Output of a DFT surrogate for materials that may not exist (not simulated directly)

| compound | space group | functional | remark | predicted VBM–CBM gap [eV] |
|---|---|---|---|---|
| orthorhombic Li4La2Al3GaS11 | I222 | ML-G0W0 with spin-orbit coupling | - | 4.03 |
| cubic Zn3As2S6 | I-43m | ML-DFT-HSE06 | - | 3.24 |
| trigonal MgAgIr4O12 | P-3 | ML-DFT-HSE06 | - | 0.00 |
| tetragonal NaLaAl2Ga2Pt3 | P4/nmm | ML-DFT-HSE06 | - | 0.00 |
| Sr4Eu6Cd5Si5O5 | C2/m | ML-DFT-HSE06 | - | 0.00 |
| monoclinic Ag3HfCl2Co6 | C2/m | ML-DFT-HSE06 | - | 0.00 |
| orthorhombic C2(PN4)3 | Pbcn | ML-DFT-HSE06 | - | 1.17 |
| cubic Gd3ScO6 | Ia-3 | ML-DFT-HSE06 | - | 4.88 |
| triclinic Zn4Fe8Se3O9 | P1 | ML-DFT-HSE06 | - | 1.51 |
| trigonal NaLuGa2S4 | P-3m1 | ML-DFT-HSE06 | - | 2.24 |
| trigonal FeSeF7 | P-3m1 | ML-DFT-HSE06 | - | 4.30 |
| monoclinic AgZn2GaSe4 | Pm | ML-DFT-HSE06 | - | 0.51 |
| orthorhombic NiAl3SiN5 | Pmna | ML-DFT-HSE06 | - | 2.69 |
| triclinic C12H8Cl3NO2S | P-1 | ML-DFT-HSE06 | - | 4.16 |
| cubic Sr3Cr2Si3O12 | Ia-3d | ML-DFT-HSE06 | - | 5.02 |
| monoclinic Rb2BaFePbS4 | P2_1 | ML-DFT-HSE06 | - | 2.20 |
| tetragonal Li3US4 | I4/mmm | ML-DD-RSH-CAM with spin-orbit coupling | - | 2.59 |
| AgBiO(AsO4) | C2/c | ML-DFT-HSE06 | - | 0.39 |
| Nb2Ni3Se8 | R-3 | ML-DFT-HSE06 | - | 0.22 |
| NH4NaSO4 | Pna21 | ML-DFT-HSE06 | - | 6.97 |
| triclinic Ag4SnGe3As4H12I8Br4 | P1 | ML-HSEsol | - | 1.91 |
| tetragonal CsI2 | I4/mmm | ML-DFT-HSE06 | - | 2.22 |
| trigonal HSnP | P-3m1 | ML-DFT-HSE06 | - | 1.04 |
| monoclinic Sr2AlMgO6 | P2_1/c | ML-DFT-HSE06 | - | 0.00 |
| orthorhombic Sr2AuPaS5 | Cmc2_1 | ML-DFT-HSE06 | - | 1.38 |
| La3PO3 | C2/m | ML-DFT-HSE06 | - | 1.85 |
| monoclinic Rb3U2Si2O11 | P2_1/c | ML-DFT-HSE06 | - | 3.31 |
| trigonal Li3TiFeSe5 | P321 | ML-DFT-HSE06 | - | 1.02 |
| rhombohedral LaFe3(BiO3)4 | R32 | ML-DFT-HSE06 | - | 3.21 |
| triclinic Mg4PoO5 | P-1 | ML-DFT-HSE06 | - | 0.75 |
| monoclinic SrNdSbSe4 | P2_1/c | ML-DFT-HSE06 | 4f levels left out | 1.34 |
| orthorhombic Sr3PuTa3N6 | Fdd2 | ML-DFT-HSE06 | - | 0.00 |